Learned estimates of DFT results (not first-principles results)

When amorphous Si96Ca4 oxynitride with 59% N is calculated with ML-r2SCAN+rVV10 (remark: a learned potential made the glass), the mass per unit volume is 2.80 g/cc.
When amorphous Ge45Ta16S39 is calculated with ML-r2SCAN+rVV10 (remark: a learned potential made the glass), the mass per unit volume is 5.37 g/cc.
We ran ML-r2SCAN+rVV10 on a-Ge18As32Te30Se20 (remark: a learned potential made the glass) and found that its mass per unit volume is 4.92 g/cc.
When a-(Al2O3)0.575(HfO2)0.331(TiO2)0.094 is calculated with ML-r2SCAN+rVV10 (remark: a learned potential made the glass), the mass per unit volume is 4.91 g/cc.
We ran ML-r2SCAN+rVV10 on a-Bi39La7Se2S52 (remark: a learned potential made the glass) and found that its mass per unit volume is 6.01 g/cc.
When a-(SiO2)0.705(GeO2)0.159(La2O3)0.068(B2O3)0.068 is calculated with ML-r2SCAN+rVV10 (remark: a learned potential made the glass), the mass per unit volume is 2.97 g/cc.
When a-(TeO2)0.462(SrO)0.297(Nb2O5)0.099(HfO2)0.143 is calculated with ML-r2SCAN+rVV10 (remark: a learned potential made the glass), the mass per unit volume is 5.49 g/cc.
We ran ML-r2SCAN+rVV10 on amorphous Ti58Si42 oxide (remark: a learned potential made the glass) and found that its mass per unit volume is 3.03 g/cc.
When a-Si20Te9Se71 is calculated with ML-r2SCAN+rVV10 (remark: a learned potential made the glass), the mass per unit volume is 3.84 g/cc.
We ran ML-r2SCAN+rVV10 on a-(GeO2)0.64(HfO2)0.36 (remark: a learned potential made the glass) and found that its mass per unit volume is 5.76 g/cc.
When a-(Al2O3)0.481(B2O3)0.365(P2O5)0.077(SiO2)0.077 is calculated with ML-r2SCAN+rVV10 (remark: a learned potential made the glass), the mass per unit volume is 2.51 g/cc.
When a-Ag19As45S36 is calculated with ML-r2SCAN+rVV10 (remark: a learned potential made the glass), the mass per unit volume is 4.86 g/cc.
We ran ML-r2SCAN+rVV10 on a-(ZnO)0.426(In2O3)0.183(SnO2)0.225(WO3)0.166 (remark: a learned potential made the glass) and found that its mass per unit volume is 6.58 g/cc.
We ran ML-r2SCAN+rVV10 on a-Al0.55Ba0.26Hf0.19O1.197N0.179 (remark: a learned potential made the glass) and found that its mass per unit volume is 5.06 g/cc.
We ran ML-r2SCAN+rVV10 on a-(B2O3)0.408(SiO2)0.38(BaO)0.211 (remark: a learned potential made the glass) and found that its mass per unit volume is 2.82 g/cc.
We ran ML-r2SCAN+rVV10 on a-Ge13Se68S19 (remark: a learned potential made the glass) and found that its mass per unit volume is 3.78 g/cc.
When a-Ni25Ag11Ge11Te53 is calculated with ML-r2SCAN+rVV10 (remark: a learned potential made the glass), the mass per unit volume is 6.50 g/cc.
We ran ML-r2SCAN+rVV10 on amorphous Ti66Si18Pb16 oxide (remark: a learned potential made the glass) and found that its mass per unit volume is 4.48 g/cc.
We ran ML-r²SCAN on Al65Zr22B13 amorphous alloy (remark: a learned potential made the glass) and found that its mass per unit volume is 4.16 g/cc.
We ran ML-r2SCAN+rVV10 on a-Ge37Sb31S32 (remark: a learned potential made the glass) and found that its mass per unit volume is 4.68 g/cc.
We ran ML-r2SCAN+rVV10 on a-Zr0.55Y0.45O1.121N0.436 (remark: a learned potential made the glass) and found that its mass per unit volume is 5.32 g/cc.
We ran ML-r²SCAN on Ti74Al12Fe7Nb7 amorphous alloy (remark: a learned potential made the glass) and found that its mass per unit volume is 4.90 g/cc.
We ran ML-r2SCAN+rVV10 on a-Hf0.58Y0.33Si0.09O0.752N0.722 (remark: a learned potential made the glass) and found that its mass per unit volume is 7.81 g/cc.
When amorphous Ta2O5-Al2O3-La2O3 (molar ratio 39:38:23) is calculated with ML-r2SCAN+rVV10 (remark: a learned potential made the glass), the mass per unit volume is 6.22 g/cc.
When amorphous La2O3-ZnO (molar ratio 56.2:43.8) is calculated with ML-r2SCAN+rVV10 (remark: a learned potential made the glass), the mass per unit volume is 6.14 g/cc.
We ran ML-r²SCAN on Cu53Ta35B12 amorphous alloy (remark: a learned potential made the glass) and found that its mass per unit volume is 12.24 g/cc.
We ran ML-r2SCAN+rVV10 on a-(GeO2)0.64(SiO2)0.22(TeO2)0.14 (remark: a learned potential made the glass) and found that its mass per unit volume is 3.68 g/cc.
We ran ML-r2SCAN+rVV10 on a-(SnO2)0.735(Ga2O3)0.205(GeO2)0.06 (remark: a learned potential made the glass) and found that its mass per unit volume is 6.15 g/cc.
When amorphous As50Sb13Se37 is calculated with ML-r2SCAN+rVV10 (remark: a learned potential made the glass), the mass per unit volume is 4.81 g/cc.
We ran ML-r2SCAN+rVV10 on amorphous Sn27Se57Te16 (remark: a learned potential made the glass) and found that its mass per unit volume is 5.11 g/cc.
When a-(ZnO)0.586(SiO2)0.309(In2O3)0.105 is calculated with ML-r2SCAN+rVV10 (remark: a learned potential made the glass), the mass per unit volume is 4.83 g/cc.
We ran ML-r2SCAN+rVV10 on amorphous Nb16Ge40Se44 (remark: a learned potential made the glass) and found that its mass per unit volume is 5.01 g/cc.